amorphous Si79Al11Co10 oxynitride with 46% N
functional: ML-r2SCAN+rVV10
remark: a learned potential made the glass
mass density (ρ): 2.95 g cm⁻³

amorphous Ge17As41Te42 (at.%)
functional: ML-r2SCAN+rVV10
remark: a learned potential made the glass
mass density (ρ): 5.20 g cm⁻³

amorphous Ge6Ga5Se89
functional: ML-r2SCAN+rVV10
remark: a learned potential made the glass
mass density (ρ): 4.25 g cm⁻³

amorphous (ZrO2)0.802(La2O3)0.198
functional: ML-r2SCAN+rVV10
remark: a learned potential made the glass
mass density (ρ): 5.75 g cm⁻³